# Learned estimates of DFT results for materials that may not exist

Calculations on trigonal BaRhGdO6 (P312, trigonal) with ML-r2SCAN (remark: without LO-TO splitting) yield a maximum zone-center phonon frequency (no LO-TO splitting) of 664 cm-1.
With ML-r2SCAN+U, we obtain for triclinic Na2InNi3Ag4F18 (P-1, triclinic) (remark: without LO-TO splitting) a maximum zone-center phonon frequency (no LO-TO splitting) of 498 cm-1.
With ML-r2SCAN, we obtain for tetragonal Ca4Ga3RhPb4O12 (P-4, tetragonal) (remark: without LO-TO splitting) a maximum zone-center phonon frequency (no LO-TO splitting) of 696 cm-1.
Calculations on tetragonal SrY3V4O16 (P-4m2, tetragonal) with ML-r2SCAN (remark: without LO-TO splitting) yield a maximum zone-center phonon frequency (no LO-TO splitting) of 909 cm-1.
Calculations on tetragonal TiPdPb (P-4, tetragonal) with ML-r2SCAN (remark: without LO-TO splitting) yield a maximum zone-center phonon frequency (no LO-TO splitting) of 213 cm-1.
With ML-r2SCAN+U, we obtain for cubic Li8CoGe10Rh2O28 (Fd-3m, cubic) (remark: without LO-TO splitting) a maximum zone-center phonon frequency (no LO-TO splitting) of 787 cm-1.
Calculations on monoclinic CaAg(SeO3)2 (C2/c, monoclinic) with ML-r2SCAN (remark: without LO-TO splitting) yield a maximum zone-center phonon frequency (no LO-TO splitting) of 839 cm-1.
With ML-r2SCAN, we obtain for rhombohedral Ti2SiS3N (R-3m, rhombohedral) (remark: without LO-TO splitting) a maximum zone-center phonon frequency (no LO-TO splitting) of 701 cm-1.